## cubic TiCrFeGa [F-43m], Ca atom occupying a Ga lattice site, at the defect's most favorable μ limit
ML-r²SCAN with HSE06 band edges results
remark: further charges may be stable
formation energy with Fermi level in mid gap: 2.87 eV

## rhombohedral ordered GaAs₀.₅P₀.₅ [R3m], Cu atom occupying a Ga lattice site, at the defect's most favorable μ limit
ML-r²SCAN with HSE06 band edges results
remark: further charges may be stable
formation energy with Fermi level in mid gap: 0.66 eV

## kesterite-type Cu₂ZnGeSe₄, antisite Zn on the Cu sublattice, at the defect's most favorable μ limit
ML-r²SCAN with HSE06 band edges results
remark: further charges may be stable
formation energy with Fermi level in mid gap: 0.39 eV

## CaAs2O6 [P-31m], V on Ca's site, in the growth that favours it most
ML-r²SCAN with HSE06 band edges results
remark: further charges may be stable
formation energy with Fermi level in mid gap: 1.42 eV

## hexagonal Li₂Sr₂AsP [P-6m2], La atom occupying a Sr lattice site
an ML model of the study of a defect (r²SCAN, against HSE06's band edges) results
remark: further charges may be stable
defect's formation energy in mid-gap, under the growth that favours it: 0.03 eV

## cubic ThPaO₄ [Fd-3m], interstitial H atom, at the defect's most favorable μ limit
ML-r²SCAN with HSE06 band edges results
remark: further charges may be stable
formation energy with Fermi level in mid gap: 1.30 eV

## tetragonal Ba₂GeO₄ [I4/mmm], interstitial O, at the defect's most favorable μ limit
ML-r²SCAN with HSE06 band edges results
remark: further charges may be stable
formation energy with Fermi level in mid gap: 2.24 eV

## Ga4Sb3As [P-43m], Mo on Ga's site, in the growth that favours it most
ML-r²SCAN+rVV10 with HSE06 band edges results
remark: further charges may be stable
formation energy with Fermi level in mid gap: 2.64 eV

## orthorhombic BaTi₄O₉ [Pmmn], Cl atom occupying an O lattice site, at the defect's most favorable μ limit
ML-r²SCAN with HSE06 band edges results
remark: further charges may be stable
formation energy with Fermi level in mid gap: 0.59 eV

## cubic Cs₃OCl [Pm-3m], Bi atom occupying a Cs lattice site, at the defect's most favorable μ limit
ML-r²SCAN+rVV10 with HSE06 band edges results
remark: further charges may be stable
formation energy with Fermi level in mid gap: 1.69 eV

## cubic ordered In₀.₇₅Ga₀.₂₅P [P-43m], Zn atom occupying a Ga lattice site
an ML model of the study of a defect (r²SCAN, against HSE06's band edges) results
remark: further charges may be stable
defect's formation energy in mid-gap, under the growth that favours it: 0.07 eV

## cubic TiPtGe [F-43m], Sb atom occupying a Ge lattice site, at the defect's most favorable μ limit
ML-r²SCAN with HSE06 band edges results
remark: further charges may be stable
formation energy with Fermi level in mid gap: -0.06 eV

## NaPrSe2 [Fd-3m], F on Se's site, in the growth that favours it most
ML-r²SCAN+rVV10 with HSE06 band edges results
remark: further charges may be stable
formation energy with Fermi level in mid gap: 0.00 eV

## cubic ordered AlAs₀.₈₇₅P₀.₁₂₅ [F-43m], interstitial As, at the defect's most favorable μ limit
ML-r²SCAN with HSE06 band edges results
remark: further charges may be stable
formation energy with Fermi level in mid gap: 3.52 eV

## S2C [Fd-3], interstitial Mn
an ML model of the study of a defect (r²SCAN, against HSE06's band edges) results
remark: further charges may be stable
defect's formation energy in mid-gap, under the growth that favours it: 2.51 eV

## rhombohedral CuGePS [R3m], Mg atom occupying a Cu lattice site, at the defect's most favorable μ limit
ML-r²SCAN with HSE06 band edges results
remark: further charges may be stable
formation energy with Fermi level in mid gap: 0.95 eV

## orthorhombic WSnS₄ [Cmm2], Sn vacancy defect, at the defect's most favorable μ limit
ML-r²SCAN+rVV10 with HSE06 band edges results
remark: further charges may be stable
formation energy with Fermi level in mid gap: 1.83 eV

## Ga2AlSb3 [I-4m2], Mg on Ga's site, in the growth that favours it most
ML-r²SCAN+rVV10 with HSE06 band edges results
remark: further charges may be stable
formation energy with Fermi level in mid gap: 0.26 eV

## tetragonal ordered In₀.₅Al₀.₅Sb [P-4m2], antisite In on the Al sublattice, at the defect's most favorable μ limit
ML-r²SCAN+rVV10 with HSE06 band edges results
remark: further charges may be stable
formation energy with Fermi level in mid gap: -0.03 eV

## CaCd2Se3 [Cc], Li on Ca's site
an ML model of the study of a defect (r²SCAN+rVV10, against HSE06's band edges, with one trapped carrier's self-interaction removed) results
remark: further charges may be stable
defect's formation energy in mid-gap, under the growth that favours it: 0.31 eV

## monoclinic Be₂Ge₂AsP₃ [P2/c], Ni atom occupying a Be lattice site, at the defect's most favorable μ limit
ML-r²SCAN with HSE06 band edges results
remark: further charges may be stable
formation energy with Fermi level in mid gap: 1.12 eV

## orthorhombic Sr₃Hf₂Th₃O₁₃ [Pnma], Sr vacancy defect, at the defect's most favorable μ limit
ML-r²SCAN with HSE06 band edges results
remark: further charges may be stable
formation energy with Fermi level in mid gap: -0.23 eV

## trigonal Sr₃Al₃Ge₂SbO₁₄ [P321], Mg atom occupying an Al lattice site, at the defect's most favorable μ limit
ML-r²SCAN with HSE06 band edges results
remark: further charges may be stable
formation energy with Fermi level in mid gap: 0.57 eV

## monoclinic P₂S₇ [P2₁/c], N atom occupying a S lattice site, at the defect's most favorable μ limit
ML-r²SCAN+rVV10 with HSE06 band edges results
remark: further charges may be stable
formation energy with Fermi level in mid gap: 1.82 eV